# Values estimated by a neural network for real and hypothetical materials (not calculations)

1. V4InC2P (P-6m2): ML-r²SCAN Drude plasma energy ħΩ_p 3.23 eV